Formula  Space group  Method  Estimated E_gap [eV]
Al2GaCu3TcPd5  Cmm2  ML-r²SCAN  0.00
PdNi5  P-6m2  ML-r²SCAN  0.00
Nb9Mg3Ga2C4  P-6m2  ML-r²SCAN  0.00
Hf8InSiAs2C4  Cm  ML-r²SCAN  0.00
ZnMo3Se4  P-1  ML-r2SCAN+rVV10  0.73
KAc3Pt4Sb2Te2O24  P-3  ML-r²SCAN  2.75
BaPd5P2  Cccm  ML-r²SCAN  0.00
CoPt12Cu3  P4/mmm  ML-r²SCAN  0.00